Machine-learning estimates, not calculations

cubic diamond (C), Bi substituting for C paired with a N interstitial; estimated HSE06 (remark: shallow levels aren't counted); transition level above valence band (-1/-2): 4.95 eV
4H-SiC, complex of Fe on the Si site and Ti at a Si site; ML-predicted HSE06 (remark: shallow levels aren't counted); transition level above valence band (-1/-2): 3.06 eV
zinc-blende GaP, complex of C replacing a P atom and Sn replacing a Ga atom; ML-estimated HSE06; pair binding energy at total charge 0: 0.59 eV
diamond-cubic Ge (space group Fd-3m), interstitial Fe next to interstitial vanadium (V, which isn't a vacancy); surrogate HSE06 (remark: shallow levels aren't counted); transition level above valence band (+2/+1): 0.19 eV
β-Ga2O3, C_Ga-Li_Ga pair; estimated HSE06 (remark: shallow levels aren't counted); E_C − ε(+1/0): 2.95 eV
SiGe, ordered as zinc blende (the real alloy is random), N_Ge-Na_i complex; surrogate HSE06; association energy for N_Ge(0) + Na_i(+1) → N_Ge–Na_i(+1): 0.3 eV
GeO2 (space group P42/mnm), Pd migration by the interstitial mechanism, rutile, charge +4; estimated r2SCAN; activation energy for migration: 1.95 eV
bulk 2H-WS2, interstitial P in the -1 charge state; ML-predicted r2SCAN; diffusion barrier: 1.04 eV
Hf0.5Zr0.5O2 in hafnia's polar orthorhombic form, with Hf and Zr in alternate (001) planes, As substituting for Hf next to Ga on the Zr site; ML-estimated HSE06 (remark: shallow levels aren't counted); transition level above valence band (0/-2): 3.59 eV
rock-salt MgO, substitutional La on the Mg site immediately neighbouring the B_Mg substitutional defect; surrogate HSE06 (remark: shallow levels aren't counted); ε(+2/+1) referenced to the valence band edge: 5.25 eV
bixbyite Sc2O3, N substituting for O in the first coordination shell of an interstitial Be atom; ML-estimated HSE06 (remark: shallow levels aren't counted); +4/+1 thermodynamic level (from VBM): 1.14 eV
polar orthorhombic HfO2, nearest-neighbor pair of a missing Hf atom and substitutional As on the Hf sublattice; estimated HSE06; binding energy of the neutral pair: 2.9 eV
m-ZrO2, N on the O sublattice directly beside a single S atom replacing O; ML-estimated HSE06; binding energy (positive if they attract) (between neutral defects): 0.55 eV
bixbyite Y2O3, Ar atom at an interstitial site [-2]; ML-predicted r2SCAN; migration barrier: 1.54 eV
zinc-blende GaAs (space group F-43m), Ni interstitial and the Zn_Ga substitutional defect on neighbouring sites; ML-HSE06; charge-neutral pair binding energy: 0.74 eV
wurtzite BeO (space group P63mc), Ga_O-Zr_Be complex; surrogate HSE06; defect-pair binding energy for Ga_O(-3) + Zr_Be(0) → Ga_O–Zr_Be(-3): 2.5 eV
α-Al2O3, V_O defect immediately neighbouring the Li-on-Al substitution; estimated HSE06; association energy for Li_Al(-1) + v_O(+2) → Li_Al–v_O(+1): 1.91 eV
rutile TiO2, Zn-on-Ti substitution and an interstitial Na atom side by side; estimated HSE06 (remark: shallow levels aren't counted); E(+1/-1) − E_VBM: 0.59 eV
wurtzite GaN (space group P63mc), C at a N site next to Se in place of one N atom; ML-estimated HSE06; binding energy for all-neutral constituents: 2.91 eV
β-Si3N4 (space group P63/m), S-on-N substitution next to substitutional Sr on the Si site; surrogate HSE06; binding energy of the pair in charge state -3: -0.08 eV
cubic In2O3, complex of the Li interstitial and the La-on-In substitution at nearest-neighbour separation; ML-HSE06; E_B (neutral): 0.07 eV
tetragonal SrTiO3, single P atom replacing O immediately neighbouring Sc on the Ti sublattice; ML-estimated HSE06; binding energy associated with P_O(+1) + Sc_Ti(-1) → P_O–Sc_Ti(0): -0.01 eV
zinc-blende CdTe, 1NN complex of Be at a site normally held by Cd with interstitial H; ML-predicted HSE06; neutral-state association energy: 0.37 eV
zinc-blende AlAs, complex of La occupying one Al site and La at a site normally held by Al at nearest-neighbour separation; surrogate HSE06; neutral binding energy: -0.06 eV